Neural-network predictions.

With ML-r2SCAN+rVV10, we obtain for R32 Ni3Se2(10-11) on P63/mmc MoSe2(0001), fit 2 (remark: this method failed a lab check) a work of separation (WoS) of 0.39 J m⁻².